Q: What does ML-DFT-r2SCAN give for Pt$_{12}$Cu$_8$Co (C2/m, monoclinic)?
A: The heat of formation is -0.14 eV/atom.

Task: estimate the ML-r2SCAN+U result for (VO)$_2$F$_4$·3H$_2$O (C2/c, monoclinic).
Answer: electron effective mass m* 12.3 m_e

Task: estimate the ML-DFT-HSE06 result for the (1 1 1) surface of Fr$_2$KInF$_6$ (Fm$\bar{3}$m, cubic) (from the bulk band edges).
Answer: VBM depth below vacuum 7.22 eV

Q: What does ML-r2SCAN+rVV10 with HSE06 band edges give for a titanium interstitial (Ti$_\text{i}$) in Hf$_2$TiS$_6$ (C2/m, monoclinic) (remark: further charges may be stable)?
A: The (+/0) level relative to the valence band maximum is 1.27 eV.

Task: estimate the ML-DFT-r2SCAN result for Li$_3$Pb$_2$PaSe$_6$ (C2/m, monoclinic).
Answer: hole effective mass 0.65 m_e

Task: estimate the ML-r2SCAN+rVV10 result for a Lu(10$\bar{1}$0)/Mg$_3$Sb$_2$(0001) junction (remark: this method failed a lab check).
Answer: work of separation 1.71 J m⁻²

Task: estimate the ML-r2SCAN+rVV10 result for the (10$\bar{1}$0) surface of Pt$_2$BiSb (P$\bar{6}$m2, hexagonal).
Answer: γ$_{surf}$ 0.90 J m⁻²

Q: What does ML-DFT-r2SCAN give for YCuF$_5$ (C2/c, monoclinic)?
A: The predicted electronic band gap is 1.63 eV.

Q: What does ML-r2SCAN+rVV10 give for Li$_3$NbTe$_4$ (Fmm2, orthorhombic)?
A: The compression modulus is 18.5 GPa.

Task: estimate the ML-r2SCAN+rVV10 result for a Zr$_2$InN(0001)/TiO$_2$(100) (P4$_2$/mnm) junction (remark: this method failed a lab check).
Answer: work of separation 3.07 J m⁻²

Q: What does ML-r2SCAN+rVV10 give for Na$_2$LiZrAgS$_4$ (P2$_1$/m, monoclinic)?
A: The electron effective mass m* is 0.85 m_e.

Task: estimate the ML-HSE06+D3 result for Hf$_2$IrSe$_2$O$_6$F (P2$_1$/c, monoclinic).
Answer: heat of formation -2.28 eV/atom

Q: What does ML-DFT-r2SCAN give for BaSrCo$_2$Au$_4$ (R$\bar{3}$c, rhombohedral)?
A: The heat of formation is -0.36 eV/atom.

Task: estimate the ML model of the study of adsorption in HSE06+D4 (starting from r2SCAN's structures) result for the (10$\bar{1}$4) surface of Y$_3$Ge$_2$N (P$\bar{3}$m1, trigonal).
Answer: adsorption energy ΔE_Cl calculated with HSE06+D4 -2.70 eV

Task: estimate the ML-DFT-r2SCAN result for Mn$_2$C (P$\bar{3}$m1, trigonal).
Answer: α$_V$/3 at 300 K 10.3 ppm/°C

Task: estimate the ML-r2SCAN+rVV10 result for Rb$_2$LaYS$_4$ (P2/m, monoclinic).
Answer: hole effective mass 1.14 m_e

Q: What does ML-DFT-r2SCAN give for a neutral oxygen-site vacancy (VO) in Bi$_4$O$_4$ICl$_3$ (P4mm, tetragonal) (at the O-rich extreme)?
A: The formation energy is 3.98 eV.

Task: estimate the ML-r2SCAN+rVV10 result for Pm-3m MgAg(100) on P63mc GaN(11-20) (remark: this method failed a lab check).
Answer: work of separation 1.71 J m⁻²

Q: What does ML-DFT-HSE06 give for SnHfF$_6$ (C2/m, monoclinic)?
A: The predicted electronic band gap is 5.57 eV.

Task: estimate the ML-r2SCAN+rVV10 with HSE06 band edges result for a carbon dopant on a phosphorus site (CP) in Sr$_3$In$_2$P$_4$ (Pnnm, orthorhombic) (remark: further charges may be stable).
Answer: (0/-) level relative to the valence band maximum 0.38 eV

Task: estimate the ML-DFT-r2SCAN result for a neutral selenium-site vacancy (VSe) in WZr$_2$Se$_3$Pd$_3$ (Pmmm, orthorhombic) (at the Se-rich extreme).
Answer: formation energy 2.97 eV

Q: What does ML-r2SCAN with HSE06 band edges give for a fluorine dopant on an oxygen site (FO) in AlWO$_4$ (C2/m, monoclinic) (remark: further charges may be stable)?
A: The (+/0) level relative to the valence band maximum is 1.71 eV.

Q: What does ML-r2SCAN+rVV10 give for amorphous S63Y26Ge11 oxide (remark: a learned potential made the glass)?
A: The tensile modulus is 51.7 GPa.

Q: What does ML-DFT-r2SCAN give for the (1 1 2) surface of TaMn$_2$Pd$_9$ (P4/mmm, tetragonal)?
A: The work function is 4.75 eV.

Task: estimate the ML-r2SCAN+U, with HSE06's ε∞ result for La$_2$W$_2$O$_9$ (P2$_1$/c, monoclinic).
Answer: static dielectric constant 27.7

Q: What does ML-r2SCAN+rVV10 give for amorphous N64Nb28Y8 oxide (remark: a learned potential made the glass)?
A: The formation energy is -1.94 eV/atom.

Task: estimate the ML-DFT-PBEsol result for Ti$_8$NbPSN$_7$ (P$\bar{6}$m2, hexagonal).
Answer: predicted electronic band gap 0.00 eV

Q: What does ML-r2SCAN+rVV10 give for a Nb(111)/SrTiO$_3$(110) junction (remark: this method failed a lab check)?
A: The work of separation is 2.08 J m⁻².

Task: estimate the ML-r2SCAN+rVV10 result for a ZnSnAs$_2$(101)/CaZn$_2$As$_2$(10$\bar{1}$1) junction (remark: this method failed a lab check).
Answer: work of separation 0.60 J m⁻²

Task: estimate the ML-DFT-PBEsol result for the (0 1 0) surface of La$_3$P (Cmcm, orthorhombic).
Answer: work function 2.85 eV

Q: What does ML-r2SCAN+rVV10 give for CsY4NbAgTe4 (P21/m)?
A: The predicted electronic band gap is 0.00 eV.

Q: What does ML-r2SCAN+rVV10 give for glassy (HfO$_2$)$_{0.769}$(La$_2$O$_3$)$_{0.099}$(TiO$_2$)$_{0.132}$ (remark: a learned potential made the glass)?
A: The tensile modulus is 128 GPa.